largely disordered CdTc gate electrode on a-HfSiO4 | ML-r2SCAN (remark: a learned potential made the glass) | unrelaxed work of separation: 0.7 J/m²